Machine-learning estimates, not calculations

ML-estimated r2SCAN+rVV10 gives a V₃Sb(110) [Pm3̄n]/YSe(100) [Fm3̄m] stack a work of separation per unit area of 2.53 J m-2.
ML-estimated r2SCAN+rVV10 predicts that Im-3m W(100) on Cmme Pb2OClF(010) (remark: this method failed a lab check: work of separation) has a work of separation per unit area of 1.02 J m-2.
ML-estimated r2SCAN+rVV10 gives P213 CoSi(110) on F-43m AlP(110) (remark: this method failed a lab check: work of separation) a work of separation per unit area of 1.54 J m-2.
ML-estimated r2SCAN+rVV10 predicts that a NiGe(101) [Pnma]/InN(112̄0) [P6₃mc] stack (remark: this method failed a lab check: work of separation) has a work of separation per unit area of 2 J m-2.
ML-estimated r2SCAN+rVV10 gives a LuMg(100) [Pm3̄m]/Cu₃Al(100) [Pmmn] stack a work of separation per unit area of 2.87 J m-2.
ML-estimated r2SCAN+rVV10 predicts that a FeNi₃(100) [Pm3̄m]/TiAl₃(001) [I4/mmm] stack has a work of separation per unit area of 4.86 J m-2.
ML-estimated r2SCAN+rVV10 predicts that a Ta₂Se₃(101̄) [P2₁/m]/AgTaF₆(001) [P4₂/mcm] stack (remark: this method failed a lab check: work of separation) has a work of separation per unit area of 0.42 J m-2.
ML-estimated r2SCAN+rVV10 predicts that a ZrRh₃(100) [Pm3̄m]/PtSn(101̄0) [P6₃/mmc] stack has a work of separation per unit area of 2.98 J m-2.
ML-estimated r2SCAN+rVV10 gives C2/m Ni3Sn4(100) on Fm-3m BaTe(100) (remark: this method failed a lab check: work of separation) a work of separation per unit area of 1.12 J m-2.
ML-estimated r2SCAN+rVV10 predicts that a Ba₃Nb₂O₈(011̄2) [R3̄m]/CuAlS₂(101) [I4̄2d] stack has a work of separation per unit area of 1.23 J m-2.
ML-estimated r2SCAN+rVV10 gives a Pm(0001) [P6₃/mmc]/InAs(100) [F4̄3m] stack (remark: this method failed a lab check: work of separation) a work of separation per unit area of 2.34 J m-2.
ML-estimated r2SCAN+rVV10 gives a Ba₂ZrO₄(110) [I4/mmm]/CuBS₂(101) [I4̄2d] stack a work of separation per unit area of 1.06 J m-2.
ML-estimated r2SCAN+rVV10 gives a SrAg₅(0001) [P6/mmm]/Al₄C₃(0001) [R3̄m] stack (remark: this method failed a lab check: work of separation) a work of separation per unit area of 1.43 J m-2.
ML-estimated r2SCAN+rVV10 gives the NiAl(110)/ZrSi(210) interface (remark: this method has passed no lab check, and failed one on pairs that react) an interface separation energy of 2.8 J m-2.
ML-estimated r2SCAN+rVV10 predicts that a W(110) [Im3̄m]/AlSb(110) [F4̄3m] stack (remark: this method failed a lab check: work of separation) has a work of separation per unit area of 2.62 J m-2.
ML-estimated r2SCAN+rVV10 gives a PrMg₂(100) [Fd3̄m]/CoSi(100) [P2₁3] stack a work of separation per unit area of 3.04 J m-2.
ML-estimated r2SCAN+rVV10 gives a Fe(111) [Im3̄m]/Mo₃Ga(100) [Pm3̄n] stack a work of separation per unit area of 4.67 J m-2.
ML-estimated r2SCAN+rVV10 gives a PtP₂(110) [Pa3̄]/PbBi₂S₄(001) [Pnma] stack a work of separation per unit area of 1.27 J m-2.
ML-estimated r2SCAN+rVV10 gives the In(101)/B₂O₃(011̄1) interface (remark: this method failed a lab check: a work of adhesion's change between two substrates) an interface separation energy of 0.24 J m-2.
ML-estimated r2SCAN+rVV10 gives a TiSb₂(101) [I4/mcm]/Si(111) [Fd3̄m] stack (remark: this method failed a lab check: work of separation) a work of separation per unit area of 1.98 J m-2.
ML-estimated r2SCAN+rVV10 predicts that Im-3m Cs(110) on Pm-3m FeNi3(110) has a work of separation per unit area of 0.96 J m-2.
ML-estimated r2SCAN+rVV10 predicts that a RuAl(110) [Pm3̄m]/SnSe(100) [Pnma] stack (remark: this method failed a lab check: work of separation) has a work of separation per unit area of 1.52 J m-2.
ML-estimated r2SCAN+rVV10 gives a W(100) [Im3̄m]/Ta₂GaC(0001) [P6₃/mmc] stack a work of separation per unit area of 5.62 J m-2.
ML-estimated r2SCAN+rVV10 gives a Ta₂N(101̄0) [P3̄1m]/LaTe(100) [Fm3̄m] stack a work of separation per unit area of 1.92 J m-2.